ML estimates:

Ba0.5Pb0.5SnO3/Sr0.5Pb0.5HfO3 heterojunction on YInO3(001) | an ML model of a dielectric-dependent hybrid with spin–orbit coupling (remark: this method failed a lab check) | hole barrier from the first layer into the second layer: -0.80 eV
β-AlIn0.25Ga0.75O3/β-Al1.5Ga0.5O3 on β-Al0.25In0.25Ga1.5O3(001) | an ML model of a dielectric-dependent hybrid with spin–orbit coupling (remark: this method failed a lab check) | hole barrier from the first layer into the second layer: 0.15 eV
Y0.5Bi0.5InO3/BaTiO3 on BaTiO3(001) | an ML model of a dielectric-dependent hybrid with spin–orbit coupling (remark: this method failed a lab check) | hole barrier from the first layer into the second layer: 0.61 eV
β-Ga2O3/β-(In0.25Ga0.75)2O3 heterojunction on β-Al0.25Ga1.75O3(010) | an ML model of a dielectric-dependent hybrid with spin–orbit coupling (remark: this method failed a lab check) | hole barrier from the first layer into the second layer: -0.07 eV
SrZrO3/CaHf0.25Ti0.75O3 heterojunction on YLuO3(001) | an ML model of a dielectric-dependent hybrid with spin–orbit coupling (remark: this method failed a lab check) | hole barrier from the first layer into the second layer: -0.55 eV
β-Al1.25Ga0.75O3/β-Al0.75Ga1.25O3 on β-Ga2O3(001) | an ML model of a dielectric-dependent hybrid with spin–orbit coupling (remark: this method failed a lab check) | hole barrier from the first layer into the second layer: -0.14 eV
KNbO3/PbGeSe3 heterojunction on Ba0.5Ca0.5Hf0.5Ti0.5O3(001) | an ML model of a dielectric-dependent hybrid with spin–orbit coupling (remark: this method failed a lab check) | hole barrier from the first layer into the second layer: -0.61 eV
β-AlGaO3/β-AlIn0.25Ga0.75O3 heterojunction on β-Al0.75Ga1.25O3(001) | an ML model of a dielectric-dependent hybrid with spin–orbit coupling (remark: this method failed a lab check) | hole barrier from the first layer into the second layer: -0.03 eV